Machine-learning estimates, not calculations

compound	theory	remark	result
AlP (110) [F-43m] covered by Nb3Si2 (110) [P4/mbm]	ML-r2SCAN+rVV10	this method failed a lab check: work of separation	separation work 2.7 J m-2
Fd-3m ZrMo2(110) on F-43m CdTe(110)	ML-r2SCAN+rVV10	this method failed a lab check: work of separation	separation work 2.1 J m-2
HfS2 (0001) [P-3m1] covered by Sm (0001) [P63/mmc]	ML-r2SCAN+rVV10	this method failed a lab check: work of separation	separation work 2.6 J m-2
CdS (100) [F-43m] covered by LiTl (110) [Pm-3m]	ML-r2SCAN+rVV10	this method failed a lab check: work of separation	separation work 1 J m-2
Ca3VN3 (001) [Cmcm] covered by WB (001) [I41/amd]	ML-r2SCAN+rVV10	this method failed a lab check: work of separation	separation work 2.3 J m-2
NbP (001) [I41md] covered by CrB (010) [Cmcm]	ML-r2SCAN+rVV10	-	separation work 4.6 J m-2
LuRh2 (110) [Fd-3m] covered by Ti3AlC2 (0001) [P63/mmc]	ML-r2SCAN+rVV10	-	separation work 4.7 J m-2
LaSn3 (100) [Pm-3m] covered by Nb2C (201) [Pnma]	ML-r2SCAN+rVV10	-	separation work 2.7 J m-2
Th (111) [Fm-3m] covered by NbP (101) [I41md]	ML-r2SCAN+rVV10	-	separation work 3.5 J m-2
PtSi (101) [Pnma] covered by FeNi (001) [P4/mmm]	ML-r2SCAN+rVV10	-	separation work 3.6 J m-2
PaAs (100) [Fm-3m] covered by TaP (001) [I41md]	ML-r2SCAN+rVV10	-	separation work 3.7 J m-2
SiC (111)A [F-43m] covered by SnF3 (111) [Fm-3m]	ML-r2SCAN+rVV10	-	separation work 3.3 J m-2
WP2 (010) [Cmc21] covered by Mg (0001) [P63/mmc]	ML-r2SCAN+rVV10	-	separation work 1.7 J m-2
F-43m VFeSb(110) on Pna21 BiInO3(010)	ML-r2SCAN+rVV10	-	separation work 2.6 J m-2
Ni3P (100) [I-4] covered by V (100) [Im-3m]	ML-r2SCAN+rVV10	-	separation work 5.1 J m-2
R-3m HgIn(01-12) on Fm-3m Al(111)	ML-r2SCAN+rVV10	-	separation work 1.3 J m-2
PdHg (101) [P4/mmm] covered by La (0001) [P63/mmc]	ML-r2SCAN+rVV10	-	separation work 2.5 J m-2
Pm-3m SrZrO3(100) on Fm-3m LaN(100)	ML-r2SCAN+rVV10	-	separation work 1.3 J m-2
C (0001) [P63/mmc] covered by Zr2Ni (110) [I4/mcm]	ML-r2SCAN+rVV10	-	separation work 1.5 J m-2
Li2S (110) [Fm-3m] covered by IrGe4 (10-11) [P3121]	ML-r2SCAN+rVV10	this method failed a lab check: work of separation	separation work 0.5 J m-2
TbTe (100) [Fm-3m] covered by Nb2C (100) [Pnma]	ML-r2SCAN+rVV10	-	separation work 1.9 J m-2
CoCr2O4 (110) [Fd-3m] covered by ZrOS (110) [P213]	ML-r2SCAN+rVV10	-	separation work 2 J m-2
interface between W (110) and MoC (10−10) (tungsten carbide type)	ML-r2SCAN+rVV10	this method has passed no lab check, and failed one on pairs that react	ideal work of separation (W_sep) 6.1 J m-2
V8N (110) [P42/mnm] covered by YSb (100) [Fm-3m]	ML-r2SCAN+rVV10	-	separation work 2.6 J m-2